A fitted model's guesses for known or invented materials (not simulated directly):

ML-r²SCAN+rVV10 run on I4/mcm W5Si3(100) on Fm-3m CsF(100) (remark: this method failed a lab check) finished: ideal work of separation (W_sep) = 0.8 J m⁻²
ML-r²SCAN+rVV10 run on amorphous Cr43Si30Na21Al6 oxide (remark: a learned potential made the glass) finished: Young's modulus = 47 GPa
ML-r²SCAN+rVV10 run on amorphous La₂O₃–P₂O₅ (88 mol% La₂O₃, 12 mol% P₂O₅) (remark: a learned potential made the glass) finished: density = 5.9 g/cm^3
ML-HSE06 run on RuBiSe [No. 14], selenium-site fluorine (remark: further charges may be stable) finished: (0/+) level relative to the valence band maximum = 0.5 eV
ML-r2SCAN run on IrBaS₃ [No. 15], Ba–Ir antisite pair, charge: 0 finished: energy required to interchange two atoms on nearby lattice sites = 4.5 eV
ML-r2SCAN run on AgBaP [No. 189], Ag–Ba antisite pair, charge: 0 finished: energy required to interchange two atoms on nearby lattice sites = 2.4 eV
ML-r2SCAN run on PtNi₃Ge₄ [No. 11] finished: α_V/3 at 300 K = 12 ppm/K
ML-HSE06 run on SrCa₂B₂O₆ [No. 19], (110) surface plane, from the bulk band edges finished: valence band maximum below the vacuum level = 6.0 eV
ML-r2SCAN run on FS₂ [No. 5], (101) surface plane finished: surface formation energy = 0.1 J m⁻²
ML-r2SCAN run on Mg2NbCu3Pt2 [P4/mmm] finished: B_0 = 142 GPa
ML-PBEsol run on BiSn₃Hg₄Ba₈ [No. 221] finished: predicted band-gap energy = 0.0 eV
ML-r2SCAN run on Ti [P63/mmc], dilute Ga solute finished: dissolution energy from the elemental solute = -1.1 eV
ML-r²SCAN+rVV10 with HSE06 band edges run on face-centered cubic aluminum(110) on tetragonal scandium vanadate (101) (remark: this method failed a lab check) finished: n-type Schottky barrier height = 0.2 eV
ML-r2SCAN run on AgPt₆Hf [No. 38] finished: plasma frequency ω_p = 4.3 eV
ML-r2SCAN run on AlV₃Ca₄ [No. 166] finished: plasma frequency ω_p = 2.0 eV
ML-r2SCAN run on interface between HfTa and a-HfO₂, with 2 interfacial O atoms per nm² (remark: a learned potential made the glass; this method failed a lab check) finished: Φ_m,eff = 3.6 eV